Values estimated by a neural network for materials that may not exist (not simulated directly):

ZrGe2 on diamond(001) / ML-r2SCAN / interface energy 3.31 J/m²